Estimated by a model fitted to DFT

Calculations on cubic Nb(110) on cubic NdPdBi(110) with ML-predicted r2SCAN+rVV10 (remark: this method failed a lab check: work of separation) yield a work of separation of 2.8 J/m².

With ML-predicted r2SCAN+rVV10, we obtain for cubic KZnF3(110) on orthorhombic ThS2(011) a work of separation of 1.5 J/m².

With ML-predicted r2SCAN+rVV10, we obtain for orthorhombic Ag3Sn(021) on cubic Ni(100) a work of separation of 3.1 J/m².

Calculations on hexagonal Ti2AlN(10-10) on hexagonal Zr(10-10) with ML-predicted r2SCAN+rVV10 yield a work of separation of 2.8 J/m².

Calculations on P42/mnm RuO2(101) on Cmcm VB(010) with ML-predicted r2SCAN+rVV10 yield a work of separation of 4.6 J/m².

With ML-predicted r2SCAN+rVV10, we obtain for cubic Ti3AlC(100) on tetragonal MgGeP2(110) (remark: this method failed a lab check: work of separation) a work of separation of 2.7 J/m².

With ML-predicted r2SCAN+rVV10, we obtain for Fd-3m Si(110) on Pnma LaCrO3(001) a work of separation of 2.3 J/m².

Calculations on tetragonal TaAs(001) on cubic MgIn2S4(100) with ML-predicted r2SCAN+rVV10 (remark: this method failed a lab check: work of separation) yield a work of separation of 2.4 J/m².

Calculations on cubic Co2FeAl(100) on cubic Cu3Au(110) with ML-predicted r2SCAN+rVV10 yield a work of separation of 3.3 J/m².

With ML-predicted r2SCAN+rVV10, we obtain for hexagonal Ti(0001) on hexagonal BaAg5(0001) a work of separation of 3.1 J/m².

With ML-predicted r2SCAN+rVV10, we obtain for monoclinic Pd5B2(201) on orthorhombic CsCuO(010) (remark: this method failed a lab check: work of separation) a work of separation of 0.8 J/m².

With ML-predicted r2SCAN+rVV10, we obtain for cubic NiAl(110) on tetragonal ThSiO4(100) (remark: this method failed a lab check: work of separation) a work of separation of 1 J/m².

With ML-predicted r2SCAN+rVV10, we obtain for orthorhombic CsPbBr3(010) on cubic AlAs(100) a work of separation of 0.9 J/m².

With ML-predicted r2SCAN+rVV10, we obtain for cubic LaS(100) on cubic MgPd(110) a work of separation of 1.3 J/m².

Calculations on I4/mcm SrS2(112) on I-42m Cu2ZnGeSe4(001) with ML-predicted r2SCAN+rVV10 yield a work of separation of 0.8 J/m².

Calculations on a film of Be(0001) on Ti2N(101) (anti-rutile type) with ML-predicted r2SCAN+rVV10 (remark: this method has passed no lab check, and failed one on pairs that react) yield a work of separation of 3.2 J/m².

With ML-predicted r2SCAN+rVV10, we obtain for P63/mmc RhTe(10-10) on I4/mcm Nb5Si3(110) a work of separation of 2.7 J/m².

Calculations on Pm-3m AuZn(111) on Cmcm Nb2B3(111) with ML-predicted r2SCAN+rVV10 yield a work of separation of 2.6 J/m².

Calculations on tetragonal La2Pd2O5(110) on tetragonal SnO2(101) with ML-predicted r2SCAN+rVV10 yield a work of separation of 1.9 J/m².

Calculations on a film of Ce(111) on Si-terminated Mo3Si(110) (A15 type) with ML-predicted r2SCAN+rVV10 (remark: this method has passed no lab check, and failed one on pairs that react) yield a work of separation of 3.3 J/m².

Calculations on orthorhombic Nb2B3(010) on tetragonal Ni3P(110) with ML-predicted r2SCAN+rVV10 yield a work of separation of 3.9 J/m².

Calculations on cubic Pt(110) on orthorhombic Sb2Se3(101) with ML-predicted r2SCAN+rVV10 (remark: this method failed a lab check: work of separation) yield a work of separation of 2.3 J/m².

With ML-predicted r2SCAN+rVV10, we obtain for tetragonal BaNb7O9(001) on cubic CaSe(100) (remark: this method failed a lab check: work of separation) a work of separation of 1.3 J/m².

With ML-predicted r2SCAN+rVV10, we obtain for monoclinic Ta6S(001) on cubic La(111) a work of separation of 3.2 J/m².